Neural-network predictions for known or invented materials (not first-principles results)

With ML-r2SCAN meta-GGA, we obtain for LaAl [Cmcm] a universal anisotropy index of 0.76.
Calculations on Ba₃In₂(PO₄)₄ [P2₁/c] with ML-r2SCAN meta-GGA yield a universal anisotropy index of 0.40.